Machine-learning estimates, not calculations

ML-r2SCAN+rVV10 run on Ti₅Al₂C₃(0001) (R-3m)/LaGaO₃(100) (Pnma) interface (remark: this method failed a lab check: work of separation) finished: W_sep = 3.6 J/m²
ML-r2SCAN+rVV10 run on Cu₆Sn₅(100) (C2/c)/Ta₂C(01-11) (P-3m1) interface finished: W_sep = 2.7 J/m²
ML-r2SCAN+rVV10 run on Mo₃Si(111) (Pm-3n)/Be(0001) (P6₃/mmc) interface finished: W_sep = 4 J/m²
ML-r2SCAN+rVV10 run on Zr(10-10) (P6₃/mmc)/RbNdO₂(10-14) (R-3m) interface (remark: this method failed a lab check: work of separation) finished: W_sep = 1.3 J/m²